# Values estimated by a neural network

Y3NbO7 in I213, no. 199 by ML-hybrid DFT (HSE06) → predicted bandgap energy 4.69 eV
CrSnPO6 in P42nm, (110) surface by ML-r2SCAN+U → ionization potential 6.91 eV
CaMgMoO4 in P-1 by ML-hybrid DFT (HSE06) → predicted bandgap energy 1.66 eV
Ga4AlN5(0 0 1) slab in I-4m2, no. 119 by ML-DFT (r2SCAN) → ionization potential 5.46 eV
I4/mmm In(001) on P4/nmm LiOH(001) by ML-r2SCAN+rVV10 (remark: this method failed a lab check) → ideal work of separation (W_sep) 0.24 J/m²
Ca2Ge3O8 in R-3m, (0001) surface, from the bulk band edges by ML-hybrid DFT (HSE06) → ionization potential 4.40 eV
amorphous Bi76Al24 oxide by ML-r2SCAN+rVV10 (remark: a learned potential made the glass) → E-modulus 51.1 GPa
R-3m LaCuO2(01-12) on Fm-3m BaS(100) by ML-r2SCAN+rVV10 with HSE06 band edges → VBM of LaCuO2 relative to BaS -0.27 eV
BeTe in F-43m, Te migration by the vacancy mechanism, charge: -2, path: the easiest by ML-HSE06 on a learned potential's paths → diffusion energy barrier 2.37 eV
Li3Sc4AgSe2S6 in C2, no. 5, T = 300 K by ML-r2SCAN+rVV10 → κ_lat without phonon-isotope scattering 1.67 W/m-K
Hf2CN(10-14) slab in R-3m, no. 166 by ML-RPBE → adsorption energy of atomic hydrogen at the GGA-RPBE level 0.27 eV
Cu(001) on a Ti2N(111) substrate by ML-r2SCAN+rVV10 (remark: this method failed a lab check) → separation work 2.86 J/m²
amorphous Cu20Fe71Ni9 by ML-DFT (r2SCAN) (remark: a learned potential made the glass) → E_form 0.14 eV per atom
K5InTe4 in P21/c, no. 14 by ML-r2SCAN+rVV10 → compression modulus 14.0 GPa
amorphous K36W29Zn27In8 oxide by ML-r2SCAN with HSE06's shift (remark: a learned potential made the glass; this method failed a lab check) → predicted optical band gap Eg from the Tauc plot 4.33 eV
junction between Hg0.25Zn0.75S0.5625Se0.4375 and Zn0.9375Mg0.0625S0.75Te0.25, strained to GaAs (001) by ML-HSE06 + SOC (remark: this method failed a lab check) → VBM of Hg0.25Zn0.75S0.5625Se0.4375 relative to Zn0.9375Mg0.0625S0.75Te0.25 -0.30 eV
Li2CdSnSe2S2 in C2, no. 5, Mg dopant on a Li site by ML-r2SCAN with HSE06 band edges (remark: further charges may be stable) → ε(0/+1) − Ev 2.39 eV
cubic BaSe(100)/cubic SrTiO3(100) heterojunction by ML-r2SCAN+rVV10 with HSE06 band edges → VBM of BaSe relative to SrTiO3 1.95 eV
Co3Ni2As3Se5(2 0 1) slab in C2/m, no. 12 by ML-DFT (r2SCAN) → F adsorption energy (r2SCAN) -0.02 eV
Sr6Hf2ThN6 in P2, no. 3 by ML-DFT (r2SCAN) → predicted bandgap energy 0.00 eV
Pd2PtMg in Cmmm, (021) surface by ML-DFT (r2SCAN) → workfunction 4.53 eV
junction between β-Al0.5In0.25Ga1.25O3 and β-Al1.25Ga0.75O3, strained to β-Al1.25In0.5Ga0.25O3 (001) by an ML model of a dielectric-dependent hybrid + SOC (remark: this method failed a lab check) → CBM of β-Al1.25Ga0.75O3 relative to β-Al0.5In0.25Ga1.25O3 0.87 eV
amorphous Ga28Ge21Te51 by ML-r2SCAN+rVV10 (remark: a learned potential made the glass) → E-modulus 33.5 GPa
Li4SrBi2 in R-3m, no. 166, native Li interstitial, at the allowed chemical potentials that minimize its formation energy by ML-r2SCAN with HSE06 band edges (remark: further charges may be stable) → ΔHf (EF = E_VBM + Eg/2) 0.43 eV
crystalline W3HfC4 on a-ZrO2, interfacial oxygen 7 nm⁻² by ML-DFT (r2SCAN) (remark: a learned potential made the glass; this method failed a lab check) → effective work function 3.98 eV
amorphous As45Sb17Se38 by ML-r2SCAN+D3 (remark: a learned potential made the glass) → E_form 0.00 eV per atom
WCs2S4(11-21) slab in P3, no. 143 by ML-r2SCAN+rVV10 → specific surface energy 0.24 J/m²
amorphous Zr62Mo17Al13Hf8 oxide by ML-DFT (r2SCAN) (remark: a learned potential made the glass) → static relative permittivity 19.8
Ni(001) on a Si2N2O(110) substrate by ML-r2SCAN+rVV10 (remark: this method failed a lab check) → separation work 2.31 J/m²
amorphous Si80B16Sr4 oxynitride with 44% N by ML-r2SCAN with HSE06's shift (remark: a learned potential made the glass; this method failed a lab check) → predicted optical band gap Eg from the Tauc plot 5.15 eV
C10H22 in P-1 by ML-r2SCAN+rVV10 → predicted bandgap energy 5.91 eV
Rb3NaPu2Se6 in C2/m, no. 12 by ML-r2SCAN+rVV10 → hole mass 3.23 m0